Estimated by a model fitted to DFT

wurtzite GaN, complex of a substitutional Mg impurity at the Ga site and a substitutional As impurity at the Ga site
functional: surrogate DFT-HSE06
binding energy of the complex for As_{Ga}[0] + Mg_{Ga}[1−] ⇌ (As_{Ga}-Mg_{Ga})[1−] (energy released on pairing): 0.19 eV

4H-SiC, complex of a missing Si atom and a substitutional As impurity at the C site
functional: ML-predicted DFT-HSE06
binding energy of the complex for As_{C}[1+] + V_{Si}[4−] ⇌ (As_{C}-V_{Si})[3−] (energy released on pairing): 4.03 eV

hexagonal BN, complex of the O interstitial and a substitutional Ca impurity at the B site
functional: estimated DFT-HSE06
binding energy of the complex for Fermi energy at the conduction band edge (energy released on pairing): 0.03 eV

C (Fd-3m), complex of the H interstitial and substitutional Bi
functional: estimated DFT-HSE06
binding energy of the complex for Bi_{C}[1+] + H_{i}[1+] ⇌ (Bi_{C}-H_{i})[2+] (energy released on pairing): -0.24 eV

rutile SnO2 (P42/mnm), La on Sn's site next to a vacancy of Sn
functional: ML-predicted DFT-HSE06
binding energy of the complex for neutral pair from neutral constituents (energy released on pairing): 2.48 eV

theta-Al2O3, complex of the C interstitial and a substitutional P impurity at the O site
functional: estimated DFT-HSE06
binding energy of the complex for P_{O}[1−] + C_{i}[2−] ⇌ (P_{O}-C_{i})[3−] (energy released on pairing): -0.37 eV

α-Ge, complex of the Li interstitial and substitutional S
functional: estimated DFT-HSE06
binding energy of the complex for neutral pair from neutral constituents (energy released on pairing): 0.61 eV

β-Ga2O3, complex of a substitutional N impurity at the O site and a substitutional Ag impurity at the Ga site
functional: ML-DFT-HSE06
binding energy of the complex for Fermi level at the host's own trapped hole's level (energy released on pairing): 1.96 eV

monoclinic ZrO2, complex of a substitutional Ti impurity at the Zr site and a substitutional In impurity at the Zr site
functional: estimated DFT-HSE06
binding energy of the complex for Fermi energy at mid-gap (energy released on pairing): 0.14 eV

hafnon (HfSiO4), complex of a substitutional Re impurity at the Si site and a substitutional C impurity at the O site
functional: ML-predicted DFT-HSE06
binding energy of the complex for C_{O}[4+] + Re_{Si}[2+] ⇌ (C_{O}-Re_{Si})[6+] (energy released on pairing): -1.17 eV

zinc-blende GaAs, complex of a substitutional Te impurity at the As site and a substitutional Ag impurity at the Ga site
functional: ML-predicted DFT-HSE06
binding energy of the complex for Ag_{Ga}[1−] + Te_{As}[1+] ⇌ (Ag_{Ga}-Te_{As})[0] (energy released on pairing): 0.58 eV

zinc-blende SiGe, complex of a substitutional Sb impurity at the Si site and a substitutional N impurity at the Ge site, an ordered alloy
functional: ML-DFT-HSE06
binding energy of the complex for N_{Ge}[1−] + Sb_{Si}[1+] ⇌ (N_{Ge}-Sb_{Si})[0] (energy released on pairing): 1.29 eV